| formula | space group | case | functional | ionization energy [eV] |
|---|---|---|---|---|
| Cs4SiI3(411) | I-43m | - | ML-r2SCAN | 2.66 |
| YNbNi2Sn2 | Pmn21 | (110) surface | ML-r2SCAN | 3.92 |
| Cr5Sr9O18(110) | Cmc21 | - | ML-r²SCAN+U | 3.21 |
| SnAcPS2(100) | Pnma | - | ML-r²SCAN+rVV10 | 5.16 |
| Mg2Li6ON2S(010) | Pc | - | ML-r2SCAN | 3.54 |
| RbYSiS4 | P21 | (100) surface | ML-r²SCAN+rVV10 | 4.78 |
| Mg3As2O8(11-23) | R-3m | - | ML-r²SCAN+rVV10 | 7.46 |
| LaCd3Te3Se2 | Cc | (010) surface | ML-r²SCAN+rVV10 | 5.41 |
| Cs4H2IBr(110) | P2/m | - | ML-r²SCAN+rVV10 | 4.14 |
| CaMg3Zn12Se16 | I-4m2 | (110) surface | ML-r²SCAN+rVV10 | 6.08 |
| SrPbK2Br2Cl4(10-2) | P21/c | - | ML-r²SCAN+rVV10 | 6.56 |
| C2H5LiS(10-2) | P21/c | - | ML-r²SCAN+rVV10 | 4.65 |
| Sr3In2O5F2 | I4/mmm | (001) surface | ML-r2SCAN | 4.08 |
| AuMo3Zn4F12(10-1) | P21/m | - | ML-r2SCAN | 5.07 |
| Sr2ZnO3 | C2/c | (010) surface | ML-r²SCAN+rVV10 | 3.17 |
| PbPtO2 | Cmcm | (001) surface | ML-r²SCAN+rVV10 | 4.34 |
| Na2SiTe2(0001) | R-3m | - | ML-r²SCAN+rVV10 | 2.97 |
| Li8CeO6 | R-3 | (10-11) surface | ML-r2SCAN | 4.23 |
| K6Si2O7 | P21/c | (001) surface | ML-r²SCAN+D4 | 3.44 |
| VZnSiO5(011) | P-1 | - | ML-r²SCAN+U | 6.30 |
| ordered Zn0.5Cd0.5S(101) | P-4m2 | - | ML-r2SCAN | 6.29 |
| ZrSn3O8 | P21212 | (001) surface | ML-r2SCAN | 7.40 |
| Rh3AlS6(102) | I41/amd | - | ML-r²SCAN+rVV10 | 5.54 |
| CuGa2O6Ta(201) | C2 | - | ML-r2SCAN | 5.55 |